Properties predicted by machine learning for materials that may not exist

ML-r2SCAN+rVV10 with HSE06 band edges run on NdOCl(001) [P4/nmm] on a Cu2SiSe3(010) [Cc] substrate (remark: 4f levels left out) finished: valence-band offset (film minus the substrate) = -2.58 eV
ML-r2SCAN+rVV10 with HSE06 band edges run on Si(110) [Fd-3m] on a ZnO(10-10) [P63mc] substrate finished: valence-band offset (film minus the substrate) = 2.28 eV